Surrogate-model predictions for materials that may not exist (not calculations):

compound & symmetry & system & method & remark & result \\
\hline
InHo3S6 & #206 & - & ML-DFT-HSE06 & 4f levels left out & estimated bandgap 1.8 eV \\
VInAuTe3 & #63 & - & ML-DFT-r2SCAN & - & estimated bandgap 0.0 eV \\
WKO3F & #174 & - & ML-DFT-r2SCAN & - & ε_elec from r2SCAN 3.2 \\
CoMoSn2 & P4/mmm & - & ML-DFT-r2SCAN & - & plasma frequency ωp 3.6 eV \\
amorphous Ta57Te43 oxide & - & - & ML-DFT-r2SCAN & a learned potential made the glass & low-frequency dielectric constant 21 \\
Cr7TbRa14H45 & #225 & - & ML-DFT-r2SCAN & 4f levels left out & estimated bandgap 0.0 eV \\
interface between Ir2P and InGaP2(110) & - & - & ML-DFT-r2SCAN & - & interfacial energy 0.7 J/m2 \\
Ca8Sb5Br & #82 & - & ML-r²SCAN+rVV10 & - & electron band mass 1.1 m₀ \\
CaTiO3–KNb0.5Sb0.5O3 heterointerface on a (001) KTaO3 substrate & - & - & an ML model of a dielectric-dependent hybrid + SOC & this method failed a lab check & VBM of CaTiO3 relative to KNb0.5Sb0.5O3 0.5 eV \\
VTa3ZrK6O4F22 (100) & #14 & - & ML-DFT-r2SCAN & - & VBM depth below vacuum 7.4 eV \\
2L-Zn2Al2S5 & - & - & ML-r²SCAN+rVV10 & this method failed a lab check & reversible work of separation per unit interface area 0.41 J/m2 \\
AlCo2LaO5 (10-1) & #2 & - & ML-r²SCAN+U+rVV10 & - & VBM depth below vacuum 4.8 eV \\
Si0.125Ge0.84375Sn0.03125–InAs heterointerface on a (110) GaAs substrate & - & - & ML-HSE06 + SOC & this method failed a lab check & VBM of Si0.125Ge0.84375Sn0.03125 relative to InAs 0.1 eV \\
interface between TiCu and 6H-SiC(000-1) & - & - & ML-r²SCAN with HSE06 band edges & this method failed a lab check & φBn 0.8 eV \\
amorphous Ti0.8Zr0.2O2/Si3Ge interface & - & - & ML-r²SCAN with hybrid band edges & a learned potential made the glass; this method failed a lab check & CBO (Ti0.8Zr0.2O2 relative to Si3Ge) 0.4 eV \\
CrPdLiO4 & #10 & - & ML-r²SCAN+U and HSE06 & - & static dielectric constant κ 11 \\
crystalline Be3YN4–amorphous ZrO2 interface & - & - & ML-DFT-r2SCAN & a learned potential made the glass & work per unit area to separate the interface without relaxation 3.2 J/m2 \\
interface between PdBi2 and 6H-SiC(000-1) & - & - & ML-r²SCAN with HSE06 band edges & this method failed a lab check & φBn 1.1 eV \\
Mn4CdO5 & #166 & - & ML-r²SCAN+U & - & bulk modulus B 154 GPa \\
Zn2OsNi12Ti & #123 & - & ML-DFT-r2SCAN & - & estimated bandgap 0.0 eV \\
Fm-3m Al(111) on Fm-3m CeO2(111) & - & - & ML-r²SCAN+rVV10 with HSE06 band edges & this method failed a lab check & φBn 0.8 eV \\
AcBaF5 & #19 & sulfur replacing fluorine & ML-r²SCAN with HSE06 band edges & further charges may be stable & (0/-) thermodynamic transition level above the valence band edge 4.1 eV \\
In0.9375Al0.0625As0.25P0.75–In0.1875Al0.25Ga0.5625As0.3125Sb0.6875 heterointerface on a (001) In0.1875Ga0.8125P substrate & - & - & ML-HSE06 + SOC & this method failed a lab check & CBM of In0.1875Al0.25Ga0.5625As0.3125Sb0.6875 relative to In0.9375Al0.0625As0.25P0.75 0.2 eV \\
double perovskite PtZnLa2O6 & - & platinum on the zinc site & ML-r²SCAN with HSE06 band edges & further charges may be stable & (0/-) thermodynamic transition level above the valence band edge 2.8 eV \\